Surrogate-model predictions

* gallium nitride (GaN), substitutional carbon on the gallium site adjacent to substitutional calcium on the gallium site (C_Ga–Ca_Ga): ML-HSE E_bind (E_F at the VBM, isolated defects minus complex) 1.33 eV
* carbon (C) in No. 227, substitutional silicon adjacent to interstitial carbon (Si_C–C_i): surrogate HSE E_bind (Si_C^{0} + C_i^{0} -> (Si_C–C_i)^{0}, isolated defects minus complex) 1.21 eV
* h-boron nitride, substitutional arsenic on the boron site adjacent to substitutional oxygen on the nitrogen site (As_B–O_N): ML-predicted HSE E_bind (As_B^{0} + O_N^{+1} -> (As_B–O_N)^{+1}, isolated defects minus complex) 1.34 eV
* α-alumina, substitutional iron on the aluminum site adjacent to substitutional zirconium on the aluminum site (Fe_Al–Zr_Al): ML-HSE E_bind (Fe_Al^{-1} + Zr_Al^{+1} -> (Fe_Al–Zr_Al)^{0}, isolated defects minus complex) 1.02 eV
* alpha-quartz germanium dioxide, substitutional nitrogen on the oxygen site adjacent to substitutional phosphorus on the oxygen site (N_O–P_O): surrogate HSE E_bind (N_O^{-1} + P_O^{-1} -> (N_O–P_O)^{-2}, isolated defects minus complex) -0.21 eV
* 4H-silicon carbide, substitutional strontium on the carbon site adjacent to oxygen at an interstitial site (Sr_C–O_i): ML-HSE E_bind (Sr_C^{+2} + O_i^{0} -> (Sr_C–O_i)^{+2}, isolated defects minus complex) 2.13 eV
* monoclinic hafnium oxide, substitutional magnesium on the hafnium site adjacent to substitutional molybdenum on the hafnium site (Mg_Hf–Mo_Hf): ML-estimated HSE E_bind (E_F at the CBM, isolated defects minus complex) -0.58 eV
* silicon (Si), substitutional bismuth adjacent to manganese at an interstitial site (Bi_Si–Mn_i): ML-predicted HSE E_bind (Bi_Si^{0} + Mn_i^{0} -> (Bi_Si–Mn_i)^{0}, isolated defects minus complex) 0.44 eV
* ordered Hf0.5Zr0.5O2 in No. 7, substitutional germanium on the zirconium site adjacent to substitutional tantalum on the hafnium site (Ge_Zr–Ta_Hf), ordered alloy structure: ML-HSE E_bind (Ge_Zr^{-2} + Ta_Hf^{0} -> (Ge_Zr–Ta_Hf)^{-2}, isolated defects minus complex) 0.21 eV
* Si2N2O in Cmc21, vacancy of N next to interstitial Co: ML-estimated HSE E_bind (neutral defects, isolated defects minus complex) 4.13 eV
* gallium antimonide (GaSb), substitutional beryllium on the gallium site adjacent to substitutional lithium on the gallium site (Be_Ga–Li_Ga): ML-predicted HSE E_bind (Be_Ga^{-1} + Li_Ga^{-2} -> (Be_Ga–Li_Ga)^{-3}, isolated defects minus complex) -0.46 eV
* monoclinic gallium oxide, substitutional calcium on the gallium site adjacent to substitutional lanthanum on the gallium site (Ca_Ga–La_Ga): ML-predicted HSE E_bind (Ca_Ga^{0} + La_Ga^{+1} -> (Ca_Ga–La_Ga)^{+1}, isolated defects minus complex) 0.36 eV